# Neural-network predictions

Calculations on MnAsGe [F-43m] with ML-DFT-r2SCAN yield an interband ε2 (2 eV) of 12.3.

Calculations on Ga2 Mn1 Ru1 [P4/mmm] with ML-DFT-r2SCAN yield an interband ε2 (2 eV) of 22.1.

Calculations on Cd5 Fe4 [I4/mmm] with ML-DFT-r2SCAN yield an interband ε2 (2 eV) of 15.9.

Calculations on Ag4 Ge3 Pt12 Sb3 Zn2 [P4̄m2] with ML-DFT-r2SCAN yield an interband ε2 (2 eV) of 19.9.